{"compound": "cesium auride (100)/silicon diselenide (010)", "method": "ML-r2SCAN+rVV10 with HSE06 band edges", "valence offset (film less substrate) [eV]": 1.72}
{"compound": "VNi20Sn4GeB6", "space_group": "Fm-3m", "method": "ML-r²SCAN", "plasma frequency [eV]": 2.39}
{"compound": "Li2ReBr6", "space_group": "P2_1/c", "method": "ML-r²SCAN", "shear modulus [GPa]": 8.6}
{"compound": "zinc monoantimonide (001)/silicon(111), coincidence cell 2", "method": "ML-r2SCAN+rVV10 with HSE06 band edges", "valence offset (film less substrate) [eV]": 0.33}